Predictions of a model fitted to DFT

At the ML-r2SCAN+rVV10 level, Cd2Sn6HgPb3Se21 [P-1] shows a hole effective mass mh* of 1.4 mₑ. According to ML-r2SCAN+rVV10, ordered RbBa0.5Sr0.5Cl3 [No. 14] has a hole effective mass mh* of 11 mₑ. At the ML-r2SCAN level, Sr2ZrSnO6 [No. 225] shows a hole effective mass mh* of 1.8 mₑ. At the ML-r2SCAN+U+rVV10 level, C4H6NiS6 [No. 14] shows a hole effective mass mh* of 3.1 mₑ.